Rough figures, taken from calculations and perturbed at random.

Method: approximate r²SCAN+rVV10 with HSE06 band edges; property: ΦBp; structure: HfZrO4 (001) (P-1) [baddeleyite (001)] contacted by Hf (10-10) (P63/mmc) (remark: this method failed a lab check: a barrier's change between two metals on one substrate); value: 4.38 eV.
Approximate r²SCAN+rVV10 with HSE06 band edges predicts the ΦBp for Rh (110)/1L ZrNCl (remark: this method failed a lab check: a barrier's change between two contacts, against spectra) to be about 2.32 eV.
Within the approximate r²SCAN with HSE06 band edges approximation, the ΦBp for a Hf2Ga contact on c-BN (110) (remark: this method failed its lab check) takes the value about 2.56 eV.
For a LaCu2 contact on ZnO (0001) (remark: this method failed its lab check), the ΦBp at the approximate r²SCAN with HSE06 band edges level of theory is about 2.12 eV.
Here the ΔEv (hole barrier) for a-Er0.6Si0.4O1.7 deposited on Si (remark: a learned potential made the glass; this method failed its lab check; 4f levels left out) is given by approximate r²SCAN with hybrid band edges as 3.34 eV.
